Approximate values from a learned model for real and hypothetical materials (not first-principles results).

When a-Ga–Te (40 at.% Ga and 60 at.% Te) is calculated with ML-r²SCAN+D3 (remark: a learned potential made the glass), the ΔEf is -0.28 eV/atom.

We ran ML-r²SCAN+rVV10 on C₁₅H₁₈NiLiN in P-1 and found that its conduction-band effective mass is 8.0 m0.

We ran an ML model of a dielectric-dependent hybrid + SOC on the junction between Ag₀.₅K₀.₅NbO₃ and Pb₀.₅Ba₀.₅TiO₃, (001) orientation, at the in-plane lattice constant of K₀.₅Ag₀.₅NbO₃ (remark: this method failed a lab check) and found that its valence band offset of K₀.₅Ag₀.₅NbO₃ with respect to Ba₀.₅Pb₀.₅TiO₃ is -0.53 eV.

We ran ML-DFT-r2SCAN on Ac₄Tb₆GePdSe₈ in C2/m and found that its bulk elastic modulus is 71 GPa.

When amorphous Si44Mo32La15Te9 oxide is calculated with ML-DFT-r2SCAN (remark: a learned potential made the glass), the static dielectric constant ε0 is 9.7.

When Sr2InAlSe5 in P42/mnm is calculated with ML-r²SCAN+rVV10, the conduction-band effective mass is 0.37 m0.

When KAu₃Se₂ in P-3m1 is calculated with ML-r²SCAN+rVV10, the predicted electronic band gap is 1.54 eV.

When single-layer Sb₂Te₃/Ti₂CCl₂ is calculated with ML-r²SCAN+rVV10 with HSE06 band edges (remark: this method failed a lab check), the barrier height ΦBn is 0.23 eV.

We ran ML-DFT-r2SCAN on Ba₇LaMnTa₁₅O₄₈ in P1 and found that its predicted electronic band gap is 2.28 eV.

We ran ML-DFT-r2SCAN on Ca4Hf16Ge3CN16 in Pmmm and found that its ωp is 3.76 eV.

When Sr2CaInN3 in Pc (temperature: 300) is calculated with ML-DFT-r2SCAN, the isotopically pure average lattice thermal conductivity at room temperature (r2SCAN, BTE) is 3.02 W/mK.

When Ca2RhO4 in P4/nmm is calculated with ML-DFT-r2SCAN, the bulk elastic modulus is 139 GPa.

When Te2C5Se3 in P42/mbc is calculated with ML-DFT-r2SCAN, the electronic contribution to the dielectric constant from r2SCAN is 6.13.

We ran ML-DFT-HSE06 on KMg3CuSi10WO27 in P2/c and found that its predicted electronic band gap is 2.60 eV.

When amorphous Sb69La31 oxide is calculated with ML-DFT-r2SCAN (remark: a learned potential made the glass), the ΔEf is -2.30 eV/atom.

We ran ML-DFT-HSE06 on BH12C10I4N5 in P-1 and found that its ε∞ is 3.45.